1. cubic NaTaF6 (space group #225): ML-HSE06 electronic permittivity 1.86